Machine-learning estimates, not calculations

ML-predicted r²SCAN+rVV10 run on Pnma Ni2Ge(101) on P-31m Ta2N(11-2-1) finished: work of separation (WoS) = 3.97 J/m^2